Te0.69Ga0.18Ge0.13 glass; an ML model of a learned potential; density: 5.29 g/cm³